Machine-learning estimates, not calculations

At the ML-HSE06 level, the Ag_Ga-Li_i pair in wurtzite GaN (P63mc) (remark: shallow levels aren't counted) shows a +1/0 ionization level above the VBM of 0.42 eV.